Surrogate-model predictions

[ML-r2SCAN] Si (space group Fd-3m), Be migration by the interstitial mechanism, diamond-cubic, charge 0: migration barrier = 0.61 eV
[ML-estimated r2SCAN] HfO2 (space group Pca21), Si migration by the vacancy mechanism, polar orthorhombic, on O's site, paired with a vacancy of O, charge 0: migration barrier = 2.12 eV
[ML-r2SCAN] GeO2 (space group P42/mnm), Bi migration by the interstitial mechanism, rutile, charge +1: migration barrier = 1.3 eV
[ML-estimated r2SCAN] wurtzite aluminum nitride, diffusion of the Cl(N)-V(N) complex, +3 charge state: migration barrier = 4.56 eV
[ML-estimated r2SCAN] Ni (space group Fm-3m), Se migration by the vacancy mechanism, fcc, on Ni's site, paired with a vacancy of Ni: migration barrier = 1.24 eV
[ML-predicted r2SCAN] SiC (space group P63mc), vanadium migration by the interstitial mechanism, 4H, charge 0: migration barrier = 2.8 eV
[ML-predicted HSE06] zinc blende ZnTe, Zrᵢ migration, +4 charge state: migration barrier = 1.71 eV